# A fitted model's guesses for possibly hypothetical materials (not first-principles results)

[ML-DD-RSH-CAM] Be2OSe (space group R3m, no. 160), O_Be (remark: further charges may be stable): transition level ε(0/-) measured from the VBM = 2.00 eV
[ML-r2SCAN+rVV10] Ca3SnTe4 (space group P4/mmm, no. 123): modulus of elasticity in shear = 27.3 GPa
[an ML model of a dielectric-dependent hybrid + spin-orbit coupling] PbSnO3/KTaO3 heterostructure, strained to K0.5Ag0.5TaO3 (001) (remark: this method failed a lab check): VBM of PbSnO3 relative to KTaO3 = 0.61 eV
[ML-r2SCAN+rVV10] Ba2BiInSe5 (space group Cmc21, no. 36), Vac_Ba×, Ba-rich: formation energy E_f = 6.88 eV